formula; space group; theory; result
VCu6Pd intermetallic; P4/mmm; ML-r²SCAN; interband contribution to ε2 at 1.25 eV 45
La5In2 intermetallic; C2/c; ML-r²SCAN; L* (CIELAB colour) 83